Q: What does ML-r²SCAN with HSE06's shift give for non-crystalline As–Te–Se (14 at.% As, 25 at.% Te and 61 at.% Se) (remark: a learned potential made the glass; this method failed a lab check)?
A: The estimated Tauc gap is 1.00 eV.